# Properties predicted by machine learning (not simulated directly)

When AlUBr6 (C2/m) is calculated with ML-r2SCAN+rVV10, the hole mass is 9 m0. We ran ML-DFT (r2SCAN) on a dilute Ta solute in hexagonal Hf (P6_3/mmc, No. 194) and found that its enthalpy of solution from the pure element is 0.7 eV. When amorphous Al51Y24Ba25 oxide is calculated with ML-r2SCAN with HSE06's shift (remark: a learned potential made the glass; this method failed a lab check), the estimated Eg (Tauc) is 5.4 eV. When Y0.61Sr0.26Si0.13O1.44 glass is calculated with ML-DFT (r2SCAN) (remark: a learned potential made the glass), the per-atom formation energy is -3.4 eV per atom. We ran ML-hybrid DFT (HSE06) on an oxygen vacancy defect in rhombohedral TiMgO3 (R3c, No. 161) (remark: further charges may be stable) and found that its (-/0) defect level above the top of the valence band is 4.6 eV. When tetragonal AuGeSe3 (101) (P4/nmm, No. 129) is calculated with ML-r2SCAN+rVV10, the specific surface energy is 0.2 J m-2. When the CaZrO3(010)/Te(10-10) heterojunction is calculated with ML-r2SCAN+rVV10 with HSE06 band edges, the valence-band edge of CaZrO3 above that of Te is -2.6 eV. When amorphous Au65Ca35 oxynitride with 7% N is calculated with ML-DFT (r2SCAN) (remark: a learned potential made the glass), the static dielectric constant is 14. We ran ML-DFT (r2SCAN) on a neutral magnesium vacancy defect in monoclinic PaMg3N4 (P2/c, No. 13) (Mg-rich limit) and found that its E_form is 4.3 eV. When Ni on Zn's site in CaZn3O4 (Cm) is calculated with ML-r2SCAN with HSE06 band edges (remark: further charges may be stable), the (-/0) defect level above the top of the valence band is 3.2 eV. When ScPd on β-Ga2O3(100) is calculated with ML-DFT (r2SCAN), the interfacial energy σ is -3.8 J m-2. We ran ML-DFT (r2SCAN) on TaWNi (P4/nmm) and found that its ħω_p is 4.5 eV. We ran ML-r2SCAN+rVV10 on In and P on each other's sites in InP (F-43m) (charge: 0) and found that its total energy change on exchanging the positions of two nearby atoms is 3.7 eV. When Rh2SiSe5 (P-1) is calculated with ML-r2SCAN+rVV10 (remark: without LO-TO splitting), the top zone-centre optical mode is 463 cm⁻¹. When MoP2(111)/K2O(110), fit 2 is calculated with ML-r2SCAN+rVV10 with HSE06 band edges (remark: this method failed a lab check), the n-type SBH is 1.0 eV. We ran ML-DFT (r2SCAN) on an OsO2 contact on diamond(100) and found that its interfacial energy σ is 2.4 J m-2. We ran ML-r2SCAN+rVV10 on Ta(110) on AlN(10−10) (wurtzite structure) (remark: this method failed a lab check) and found that its W_sep is 3.1 J m-2. We ran ML-HSE06 with spin–orbit coupling on Al0.1875Ga0.8125P0.875Sb0.125/GaAs on Ge(110) (remark: this method failed a lab check) and found that its conduction-band edge of GaAs above that of Al0.1875Ga0.8125P0.875Sb0.125 is -0.2 eV. When cubic ZnCuSr (P2_13, No. 198) is calculated with ML-DFT (r2SCAN), the bulk modulus B is 45 GPa. We ran ML-r2SCAN+rVV10 on a film of BaSe3(100) on CaH2(001) (remark: this method failed a lab check) and found that its W_sep is 0.7 J m-2. When C7H8IN (P-1) is calculated with ML-r2SCAN+rVV10 (remark: without LO-TO splitting), the top zone-centre optical mode is 3202 cm⁻¹. We ran ML-r2SCAN+rVV10 on Al0.74Hf0.19Si0.07O1.63 glass (remark: a learned potential made the glass) and found that its tensile modulus is 151 GPa. When C10F12Ge4Te5S (P-1) is calculated with ML-r2SCAN+rVV10, the hole mass is 1.3 m0. When glassy Fe0.67B0.29W0.04 is calculated with ML-DFT (r2SCAN) (remark: a learned potential made the glass), the energy of formation ΔEf is 0.0 eV per atom. We ran ML-DFT (r2SCAN) on tetragonal Rh4Y5Ge10 (P4/mbm, No. 127) and found that its formation energy is -0.9 eV per atom. We ran ML-DD-RSH-CAM on In on Zn's site in ZnWO3F2 (Cmcm) (remark: further charges may be stable) and found that its (0/+) defect level above the top of the valence band is 5.8 eV. When phosphorus incorporated on the silicon sublattice in monoclinic Y2K5Si4O13F (P2_1/m, No. 11) (at the allowed chemical potentials that minimize its formation energy) is calculated with ML-r2SCAN with HSE06 band edges (remark: further charges may be stable), the energy of defect formation with the Fermi level at the gap centre is 0.0 eV. When a film of Ir(111) on MgF2(101) is calculated with ML-r2SCAN+rVV10 with HSE06 band edges, the n-type SBH is 4.0 eV. We ran ML-DFT (r2SCAN) on cubic Pr3Sb5O12 (I-43m, No. 217) (at a temperature of 300 K) and found that its lattice contribution to thermal conductivity in the isotopically pure limit is 1.6 W m⁻¹ K⁻¹. When tetragonal Mg2GeO4 (I4/mmm, No. 139) is calculated with ML-DFT (r2SCAN) (remark: without LO-TO splitting), the top zone-centre optical mode is 742 cm⁻¹. When trigonal HfCdCl6 (P-31c, No. 163) is calculated with ML-r2SCAN+rVV10, the estimated bandgap is 4.3 eV. We ran ML-DFT (r2SCAN) on orthorhombic Sr2GeO3 (010) (Pbcn, No. 60) and found that its specific surface energy is 0.6 J m-2.